Surrogate-model predictions

Task: estimate the surrogate r2SCAN+rVV10 result for hexagonal YB<sub>2</sub>(10-11) with a rutile RuO<sub>2</sub>(110) overlayer.
Answer: work per unit area to separate the interface into two free surfaces 3.47 J/m2

Q: What does surrogate r2SCAN+rVV10 give for pyrite-type PtAs<sub>2</sub>(110) with a monoclinic As<sub>2</sub>Se<sub>3</sub>(010) overlayer?
A: The work per unit area to separate the interface into two free surfaces is 0.6 J/m2.